Properties predicted by machine learning for possibly hypothetical materials (not calculations).

[ML-r2SCAN] ZnIn4Sb4Se (R3m, no. 160): bulk modulus = 45.1 GPa